# Predictions of a model fitted to DFT for materials that may not exist

[ML-r²SCAN shifted to the HSE06 gap] Na2LiPa2CuSe6 (P-1): birefringence value (Δn) at λ = 589 nm = 0.56
[ML-r²SCAN+rVV10 shifted to the HSE06 gap] MoW2O3F12 (Cm, no. 8): birefringence value (Δn) at λ = 589 nm = 0.126
[ML-r²SCAN shifted to the HSE06 gap] Ba2PaN3 (C2/m, no. 12): birefringence value (Δn) at λ = 589 nm = 0.144
[ML-r²SCAN+rVV10 shifted to the HSE06 gap] KCl2 (C2/m): birefringence value (Δn) at λ = 589 nm = 0.97
[ML-r²SCAN+U shifted to the HSE06 gap] V2S3O8 (C2/c, no. 15): birefringence value (Δn) at λ = 589 nm = 0.191
[ML-r²SCAN+rVV10 shifted to the HSE06 gap] Zn2(TeO3)Br2 (Pccn, no. 56): birefringence value (Δn) at λ = 589 nm = 0.091
[ML-r²SCAN+rVV10 shifted to the HSE06 gap] Na3SbI2Cl6 (Pbcm, no. 57): birefringence value (Δn) at λ = 589 nm = 0.42
[ML-r²SCAN shifted to the HSE06 gap] Ba2GeC3 (Pnma, no. 62): birefringence value (Δn) at λ = 589 nm = 0.93
[ML-r²SCAN+rVV10 shifted to the HSE06 gap] Rb2BiCl3F2 (P-1): birefringence value (Δn) at λ = 589 nm = 0.083
[ML-r²SCAN shifted to the HSE06 gap] Ca3Ti2O7 (Cmc21, no. 36): birefringence value (Δn) at λ = 589 nm = 0.030
[ML-r²SCAN+rVV10 shifted to the HSE06 gap] Cs4KH28N11 (I-4c2, no. 120): birefringence value (Δn) at λ = 589 nm = 0.0158
[ML-r²SCAN+U shifted to the HSE06 gap] BiCoF5 (C2/c, no. 15): birefringence value (Δn) at λ = 589 nm = 0.037
[ML-r²SCAN+rVV10 shifted to the HSE06 gap] POF2 (Cmc21): birefringence value (Δn) at λ = 589 nm = 0.089
[ML-r²SCAN shifted to the HSE06 gap] GeTeO5 (P21/c, no. 14): birefringence value (Δn) at λ = 589 nm = 0.042
[ML-r²SCAN+rVV10 shifted to the HSE06 gap] LiCdBSe3 (Cc, no. 9): birefringence value (Δn) at λ = 589 nm = 0.161
[ML-r²SCAN+rVV10 shifted to the HSE06 gap] PaI4Cl (I4/m, no. 87): birefringence value (Δn) at λ = 589 nm = 0.47